According to ML-r²SCAN, V6Fe5Pt (space group Immm, orthorhombic) has an interband part of Im ε(ω) at a photon energy of 5 eV of 9.3.
At the ML-r²SCAN level, VGe3 (space group I4/mmm, tetragonal) shows an interband part of Im ε(ω) at a photon energy of 5 eV of 14.6.
At the ML-r²SCAN level, La2Pd3PtGa4 (space group P-4m2) shows an interband part of Im ε(ω) at a photon energy of 5 eV of 6.99.
According to ML-r²SCAN, CuPSe (space group Pnma, orthorhombic) has an interband part of Im ε(ω) at a photon energy of 5 eV of 7.80.
At the ML-r²SCAN level, Ti5Ru3 (space group Pmm2, orthorhombic) shows an interband part of Im ε(ω) at a photon energy of 5 eV of 12.7.
At the ML-r²SCAN level, CaSc3Pd2Ru (space group P-6m2, hexagonal) shows an interband part of Im ε(ω) at a photon energy of 5 eV of 7.72.
According to ML-r²SCAN, MgNbB4 (space group P6/mmm) has an interband part of Im ε(ω) at a photon energy of 5 eV of 8.9.
According to ML-r²SCAN, TaTi3MnSi (space group P-6m2, hexagonal) has an interband part of Im ε(ω) at a photon energy of 5 eV of 9.9.
At the ML-r²SCAN level, LaMgSn2 (space group P4/mmm, tetragonal) shows an interband part of Im ε(ω) at a photon energy of 5 eV of 6.79.
At the ML-r²SCAN level, Y5SrAu4 (space group P4/mmm, tetragonal) shows an interband part of Im ε(ω) at a photon energy of 5 eV of 6.08.
According to ML-r²SCAN, Ca4GaCN2 (space group Amm2, orthorhombic) has an interband part of Im ε(ω) at a photon energy of 5 eV of 3.63.
At the ML-r²SCAN level, Y6GeHf2S3 (space group C2/m, monoclinic) shows an interband part of Im ε(ω) at a photon energy of 5 eV of 6.45.